Rough figures, taken from calculations and perturbed at random

[approximate HSE06] bulk hexagonal BN, B substituting for N next to a Mg_B substitution: +1/0 ionization level above the VBM = 2.43 eV
[approximate HSE06] zinc-blende GaAs [F-43m], complex of Be at a site normally held by Ga and the As vacancy at nearest-neighbour separation (remark: v_As can rearrange into a lower defect): neutral-state association energy = 1.01 eV
[approximate HSE06] zinc-blende CdTe, Cd monovacancy in the first coordination shell of an empty Cd lattice site (remark: v_Cd–v_Cd(0) can rearrange into a lower defect; the host may rearrange around v_Cd–v_Cd(0); v_Cd–v_Cd can rearrange into a lower defect): fixed-charge binding energy for v_Cd(0) + v_Cd(0) → v_Cd–v_Cd(0) = 1.45 eV
[approximate HSE06] ferroelectric orthorhombic HfO2, complex of fluorine on the oxygen site and lanthanum at a hafnium site (remark: the host may rearrange around F_O–La_Hf(+2); the host may rearrange around La_Hf(+1)): stabilization energy of the pair in F_O(+1) + La_Hf(+1) → F_O–La_Hf(+2) = 0.27 eV
[approximate HSE06] InGaZnO4 [P2/m], 1NN complex of substitutional W on the In site with substitutional Ga on the Zn site, an ordered alloy (remark: Ga_Zn–W_In(+4) may not be converged; W_In(+3) may not be converged): pair binding energy for a Fermi level at mid-gap = -0.59 eV
[approximate HSE06] monoclinic ZrO2, empty O lattice site adjacent to Ta on the Zr sublattice: binding energy associated with Ta_Zr(0) + v_O(0) → Ta_Zr–v_O(0) = 0.37 eV
[approximate r2SCAN] rhombohedral YOF, Fe substituting Y and migrating via a Y vacancy carrying total charge -3, unpaired electrons: 5: diffusion barrier (within the (0 0 1) plane) = 3.05 eV
[approximate HSE06] HfZrO4 [Pc], vacancy on the hafnium site paired with an extra, interstitial hydrogen atom, an ordered alloy (remark: v_Hf can rearrange into a lower defect): binding energy (positive if they attract) (v_Hf(-2) + H_i(+1) → v_Hf–H_i(-1)) = 2.08 eV
[approximate r2SCAN] tetragonal SrTiO3, interstitially diffusing Au in the +1 charge state: hopping barrier for long-range diffusion (in all three dimensions) = 1.65 eV
[approximate HSE06] SiGe, ordered as zinc blende (the real alloy is random), complex of substitutional P on the Ge sublattice and substitutional P on the Ge sublattice (remark: P_Ge–P_Ge(0) can rearrange into a lower defect; P_Ge–P_Ge can rearrange into a lower defect): +1/0 ionization level above the VBM = 1.18 eV
[approximate HSE06] monoclinic Ga2O3, C at a site normally held by O next to Be substituting for Ga: binding energy (positive if they attract) (between neutral defects) = 0.25 eV
[approximate HSE06] C-type Y2O3, one H atom in an interstitial position and a vacant O site on neighbouring sites (remark: the atom fills the vacancy): E_B (neutral) = 3.32 eV
[approximate HSE06] 2H-AlN, Ca replacing an Al atom next to a missing Al atom (remark: Ca_Al–v_Al can rearrange into a lower defect; v_Al can rearrange into a lower defect): energy lowering upon pairing, Ca_Al(-1) + v_Al(-1) → Ca_Al–v_Al(-2) = 0.18 eV
[approximate HSE06] 4H-SiC, P on C's site next to interstitial C: binding energy of the pair in charge state +2 = -0.01 eV
[approximate HSE06] diamond cubic Si [Fd-3m], complex of one Al atom in place of a host Si atom and the Au-on-Si substitution at nearest-neighbour separation: binding energy with pair and constituents neutral = 1.13 eV
[approximate HSE06] wurtzite GaN [P63mc], Mn substituting for Ga and Zn occupying one Ga site on neighbouring sites: binding energy (positive if they attract) (Mn_Ga(-1) + Zn_Ga(-1) → Mn_Ga–Zn_Ga(-2)) = -0.7 eV
[approximate HSE06] Y3Al5O12, Ni interstitial [+2], garnet, unpaired electrons: 2: kinetic barrier to long-range diffusion (in all three dimensions) = 0.62 eV
[approximate HSE06] 2H-MoS2 [P63/mmc], Cl on S's site next to F on S's site (remark: Cl_S–F_S(+2) has its parts in two layers): binding energy (attraction positive) for Cl_S(+1) + F_S(+1) → Cl_S–F_S(+2) = 0.01 eV
[approximate HSE06] bixbyite In2O3, Mo_In-N_O pair (remark: the host may rearrange around Mo_In–N_O(+4)): energy lowering upon pairing, Mo_In(+3) + N_O(+1) → Mo_In–N_O(+4) = -0.19 eV
[approximate HSE06] α-Al2O3, C on the O site next to a Ga_Al substitution: transition level above valence band (+2/0) = 3.23 eV
[approximate HSE06] hexagonal La2O3 [P-3m1], empty La lattice site and Hf at a site normally held by La on neighbouring sites (remark: Hf_La–v_La(-4) may not be converged): pair binding energy (Hf_La(-1) + v_La(-3) → Hf_La–v_La(-4)) = 0.03 eV
[approximate r2SCAN] SnO2, Zn_int [+2], rutile (remark: The lowest form's or the saddle's largest moves, in the smaller cell and then in HSE06, add up to over 0.8 Å, so HSE06's value is less sure): diffusion barrier (along [0 0 1]) = 0.16 eV
[approximate r2SCAN] orthorhombic Si2N2O, As_N-V_N pair in charge state +1 (remark: The program warned of excitonic_instability at the lowest form or on the highest hop, so an electronic state may not be the lowest; At the highest saddle the closed shell isn't the lowest electronic state): migration energy (along [0 0 1]) = 4.81 eV
[approximate HSE06] CuAu-I ordered InGaAs2 [P-4m2], nearest-neighbor pair of the indium vacancy and tin in place of one indium atom, an ordered alloy (remark: Sn_In–v_In can rearrange into a lower defect; at or just beyond a band edge in HSE06): (+1/0) level measured from the valence band maximum = -0.04 eV